Tb₀.₅Zr₀.₅O₁.₅N₀.₁₇ in contact with Ge / ML-r2SCAN with hybrid band edges (remark: a learned potential made the glass; this method failed a lab check; 4f levels left out) / electron barrier 2.20 eV
La₀.₈Sm₀.₂O₁.₅ in contact with Si / ML-r2SCAN with hybrid band edges (remark: a learned potential made the glass; this method failed a lab check; 4f levels left out) / electron barrier 1.73 eV
amorphous InTaO4 on monolayer WS2 / ML-r2SCAN with hybrid band edges (remark: a learned potential made the glass; this method failed a lab check) / electron barrier 0.20 eV
B₀.₇Hf₀.₃O₁.₂N₀.₃ in contact with GaN / ML-r2SCAN with hybrid band edges (remark: a learned potential made the glass; this method failed a lab check) / electron barrier 3.04 eV
Si₀.₉Fe₀.₁O₁.₉₅ in contact with 4H-SiC / ML-r2SCAN with hybrid band edges (remark: a learned potential made the glass; this method failed a lab check) / electron barrier 2.44 eV
Si₀.₆Sc₀.₄O₁.₈ in contact with InAs / ML-r2SCAN with hybrid band edges (remark: a learned potential made the glass; this method failed a lab check) / electron barrier 4.40 eV
Ga₀.₇Pr₀.₃O₁.₅ in contact with SiGe₃ / ML-r2SCAN with hybrid band edges (remark: a learned potential made the glass; this method failed a lab check; 4f levels left out) / electron barrier 1.01 eV
amorphous Ta0.9Al0.1O2.4 on SiGe / ML-r2SCAN with hybrid band edges (remark: a learned potential made the glass; this method failed a lab check) / electron barrier 0.98 eV
Y₀.₇La₀.₃O₀.₉₁N₀.₃₉ in contact with 4H-SiC / ML-r2SCAN with hybrid band edges (remark: a learned potential made the glass; this method failed a lab check) / electron barrier -0.37 eV
In₀.₈P₀.₂O₁.₇ in contact with 4H-SiC / ML-r2SCAN with hybrid band edges (remark: a learned potential made the glass; this method failed a lab check) / electron barrier -1.67 eV
La₂O₃ in contact with 1L-WSe₂ / ML-r2SCAN with hybrid band edges (remark: a learned potential made the glass; this method failed a lab check) / electron barrier 3.08 eV
amorphous Ge0.9Hf0.1O2 on monolayer MoTe2 / ML-r2SCAN with hybrid band edges (remark: a learned potential made the glass; this method failed a lab check) / electron barrier 0.26 eV
Nb₀.₉Zr₀.₁O₂.₄₅ in contact with GaN / ML-r2SCAN with hybrid band edges (remark: a learned potential made the glass; this method failed a lab check) / electron barrier 0.80 eV
Nb₂Ti₂O₉ in contact with 4H-SiC / ML-r2SCAN with hybrid band edges (remark: a learned potential made the glass; this method failed a lab check) / electron barrier -0.27 eV
Ti₀.₆Sr₀.₄O₁.₆ in contact with 1L-WS₂ / ML-r2SCAN with hybrid band edges (remark: a learned potential made the glass; this method failed a lab check) / electron barrier 2.23 eV
Si₀.₅Be₀.₅O₁.₂₉N₀.₁₄ in contact with 4H-SiC / ML-r2SCAN with hybrid band edges (remark: a learned potential made the glass; this method failed a lab check) / electron barrier 2.43 eV
Hf₀.₆La₀.₄O₁.₃₁N₀.₃₃ in contact with 4H-SiC / ML-r2SCAN with hybrid band edges (remark: a learned potential made the glass; this method failed a lab check) / electron barrier 0.30 eV
Be₀.₆Ti₀.₄O₁.₄ in contact with 1L-WS₂ / ML-r2SCAN with hybrid band edges (remark: a learned potential made the glass; this method failed a lab check) / electron barrier 0.89 eV
Ni₀.₉Hf₀.₁O₂.₄₅ in contact with GaN / ML-r2SCAN with hybrid band edges (remark: a learned potential made the glass; this method failed a lab check) / electron barrier 0.76 eV
Zr₀.₉B₀.₁O₁.₉₅ in contact with 4H-SiC / ML-r2SCAN with hybrid band edges (remark: a learned potential made the glass; this method failed a lab check) / electron barrier 0.41 eV
La₀.₇P₀.₃O₁.₈ in contact with GaN / ML-r2SCAN with hybrid band edges (remark: a learned potential made the glass; this method failed a lab check) / electron barrier 2.68 eV
La₀.₆Al₀.₄O₁.₅ in contact with 1L-WSe₂ / ML-r2SCAN with hybrid band edges (remark: a learned potential made the glass; this method failed a lab check) / electron barrier 2.76 eV
amorphous Si0.9Ga0.1O1.67N0.19 on GaAs / ML-r2SCAN with hybrid band edges (remark: a learned potential made the glass; this method failed a lab check) / electron barrier 3.29 eV
Ba₀.₆Zr₀.₄O₁.₄ in contact with GaN / ML-r2SCAN with hybrid band edges (remark: a learned potential made the glass; this method failed a lab check) / electron barrier 1.57 eV
Sn₀.₉Be₀.₁O₁.₉ in contact with GaN / ML-r2SCAN with hybrid band edges (remark: a learned potential made the glass; this method failed a lab check) / electron barrier -1.09 eV
Al₀.₉Be₀.₁O₁.₂₄N₀.₁₄ in contact with 4H-SiC / ML-r2SCAN with hybrid band edges (remark: a learned potential made the glass; this method failed a lab check) / electron barrier 0.88 eV
amorphous Al0.7In0.3N1 on GaN / ML-r2SCAN with hybrid band edges (remark: a learned potential made the glass; this method failed a lab check) / electron barrier -0.17 eV
Si₀.₈Al₀.₂O₁.₆₃N₀.₁₈ in contact with InGaAs₂ / ML-r2SCAN with hybrid band edges (remark: a learned potential made the glass; this method failed a lab check) / electron barrier 4.42 eV
Sc₂O₃ in contact with 1L-WS₂ / ML-r2SCAN with hybrid band edges (remark: a learned potential made the glass; this method failed a lab check) / electron barrier 2.37 eV
amorphous Ge0.6Hf0.4O1.22N0.52 on Si3Ge / ML-r2SCAN with hybrid band edges (remark: a learned potential made the glass; this method failed a lab check) / electron barrier 0.99 eV
amorphous Hf0.9Tb0.1O1.95 on GaN / ML-r2SCAN with hybrid band edges (remark: a learned potential made the glass; this method failed a lab check; 4f levels left out) / electron barrier 1.85 eV
Hf₀.₃Ge₀.₇O₂ in contact with 1L-WS₂ / ML-r2SCAN with hybrid band edges (remark: a learned potential made the glass; this method failed a lab check) / electron barrier 0.70 eV